Predictions of a model fitted to DFT for known or invented materials

When HgGa4As4S (C2/m, no. 12) is calculated with ML-DFT-r2SCAN, the hole polaron effective mass is 0.4 m_0. When CsRb3Bi2O5 (Cm, no. 8) is calculated with ML-DFT-r2SCAN, the hole polaron effective mass is 16 m_0. We ran ML-r2SCAN+rVV10 and r2SCAN on In2AlAsP2 (I-4m2, no. 119) and found that its hole polaron effective mass is 0.4 m_0. We ran ML-DFT-r2SCAN on La2ZnB3AsO7 (P63mc, no. 186) and found that its hole polaron effective mass is 4 m_0. We ran ML-DFT-r2SCAN on Mg2AlSbO6 (R3) and found that its hole polaron effective mass is 12 m_0. When ordered CuAlTe0.5S1.5 (C2, no. 5) is calculated with ML-DFT-r2SCAN, the hole polaron effective mass is 0.8 m_0. We ran ML-DFT-r2SCAN on Zr2(CN2)N2 (P42/mcm) and found that its hole polaron effective mass is 1.7 m_0. We ran ML-DFT-r2SCAN on Na2SiAs2 (I-42d, no. 122) and found that its hole polaron effective mass is 0.6 m_0.